According to ML-r²SCAN, a NiSi/AlSb(001) Schottky contact has an interface energy of 1.12 J/m². At the ML-r²SCAN level, an OsB2/6H-SiC(0001) Schottky contact shows an interface energy of 1.87 J/m². According to ML-r²SCAN, a Ca2N/InGaAs2(001) Schottky contact has an interface energy of -0.95 J/m². According to ML-r²SCAN, a ScCu/Si(111) Schottky contact, with S segregated at the interface has an interface energy of -0.96 J/m². According to ML-r²SCAN, a HfAl3/diamond(111) Schottky contact has an interface energy of 3.05 J/m². According to ML-r²SCAN, a V3B2/InAlAs2(110) Schottky contact has an interface energy of 1.64 J/m². According to ML-r²SCAN, a Ti5Sn3/β-Ga2O3(010) Schottky contact has an interface energy of -1.51 J/m². At the ML-r²SCAN level, a Mg2Cu/AlSb(001) Schottky contact shows an interface energy of 0.39 J/m². At the ML-r²SCAN level, PtSn4 on Ge(001) shows an interface energy of 0.64 J/m². According to ML-r²SCAN, a Pd/AlN(0001) Schottky contact has an interface energy of 1.65 J/m². According to ML-r²SCAN, a TiCu2Al/ZnS(001) Schottky contact has an interface energy of 0.54 J/m². According to ML-r²SCAN, a PtSi/diamond(111) Schottky contact has an interface energy of 3.20 J/m². At the ML-r²SCAN level, a NbS/GaN(000-1) Schottky contact shows an interface energy of 0.86 J/m². At the ML-r²SCAN level, a Zr3Ir/InAlP2(110) Schottky contact shows an interface energy of -0.49 J/m². According to ML-r²SCAN, a Nb4N5/H-terminated diamond(110) Schottky contact has an interface energy of 0.72 J/m². According to ML-r²SCAN, a TiAl2/InAs(100) Schottky contact has an interface energy of 0.82 J/m². According to ML-r²SCAN, a TiCr2/ZnTe(001) Schottky contact has an interface energy of 0.75 J/m². At the ML-r²SCAN level, a V3Pt/ZnTe(110) Schottky contact shows an interface energy of 1.35 J/m². At the ML-r²SCAN level, a Ta3Sn/Si(110) Schottky contact, with Pd segregated at the interface shows an interface energy of 0.19 J/m². According to ML-r²SCAN, a MoIr3/GaN(0001) Schottky contact has an interface energy of 1.73 J/m². According to ML-r²SCAN, a Nb3Se4/Si(110) Schottky contact, with Be segregated at the interface has an interface energy of 0.98 J/m². At the ML-r²SCAN level, a LaPd5/ZnS(110) Schottky contact shows an interface energy of -0.06 J/m². According to ML-r²SCAN, a Mo3Si/AlGaN2(0001) Schottky contact has an interface energy of 1.84 J/m². According to ML-r²SCAN, Y3Ge5 on Ga2AsSb(001) has an interface energy of -0.05 J/m². At the ML-r²SCAN level, a MgPd/SiGe(110) Schottky contact shows an interface energy of 0.58 J/m². According to ML-r²SCAN, WGe2 on Cd2SeTe(110) has an interface energy of 1.32 J/m². According to ML-r²SCAN, a W2B/ZnTe(110) Schottky contact has an interface energy of 2.19 J/m². According to ML-r²SCAN, YPb3 on 3C-SiC(001) has an interface energy of 1.53 J/m². According to ML-r²SCAN, a PdGe/SiGe(110) Schottky contact has an interface energy of 0.86 J/m². At the ML-r²SCAN level, a HfW2/Si(111) Schottky contact shows an interface energy of 0.26 J/m². According to ML-r²SCAN, Ta2Si on Ga2AsP(001) has an interface energy of 1.22 J/m². At the ML-r²SCAN level, a Sc5Si3/CdTe(001) Schottky contact shows an interface energy of -0.21 J/m².